According to ML-r2SCAN+rVV10 with HSE06 band edges, the rhombohedral AgScO₂(0001)/tetragonal LaOF(100) interface has a valence offset (film less substrate) of 1.48 eV. At the ML-r²SCAN level, Mg₃Co₂Al₂ (space group R3̄m) shows a bulk modulus of 71 GPa. At the ML-r2SCAN+rVV10 with HSE06 band edges level, the Tm_{Zn} defect in MgZnSe₂ (space group P3m1) (defect formation energy minimized over growth conditions) (remark: further charges may be stable) shows a formation energy with Fermi level in mid gap of 0.42 eV. According to ML-r2SCAN+rVV10, the Ir(111)–SrF₂(111) (fluorite structure) interface (remark: this method failed a lab check) has a work of separation of 0.54 J/m². According to ML-r2SCAN+rVV10 with HSE06 band edges, the rhombohedral AgInO₂(011̄2)/tetragonal BaTiO₃(100) interface has a valence offset (film less substrate) of 1.00 eV. According to ML-HSE06 with spin-orbit coupling where it matters, averaged at 300 K, over all directions, Tl₂CdGeS₄ (space group I4̄2m) has a mean hole mass in HSE06 of 0.60 mₑ. According to ML-DFT-LDA, Ta₅GeBiAs (space group P4/nmm) has a shear modulus of 54 GPa. At the ML-r²SCAN level, one arsenic and one palladium atom with their lattice sites swapped in Zn₆As₂Pd (space group P3̄m1) (charge: 0) shows an energy to exchange two nearby atoms of 0.85 eV. At the ML-r²SCAN level, the (10-10) surface of CuRu3 (space group P63/mmc) shows a work function of 4.84 eV. At the ML-r²SCAN level, BaSrY2Al2Ti2O12 (space group Cm) shows a bulk modulus of 187 GPa. According to ML-r2SCAN and PBEsol+U, MnTe₂ (space group Pa3̄) has a static dielectric constant of 22.3. At the ML-GGA-PBEsol level, Sc2Hf5O13 (space group R3) shows a formation energy of -3.56 eV per atom. According to ML-r2SCAN on a learned potential's paths, migration of the Al interstitial in InAl₃ (space group P6₃/mmc) (path: the easiest) has a migration barrier of 0.19 eV. According to ML-r2SCAN+rVV10 with HSE06 band edges, the Cd(0001)–KCl(110) (rock salt structure) interface has an electron barrier of 2.63 eV. At the ML-r2SCAN+rVV10 level, amorphous H70C14Si11O5 at 2.637 g/cm³ (remark: a learned potential made the glass) shows a formation energy of -0.19 eV/atom. According to ML-r²SCAN, Se₂O₅F₂ (space group Fmm2) has an estimated band gap of 3.69 eV.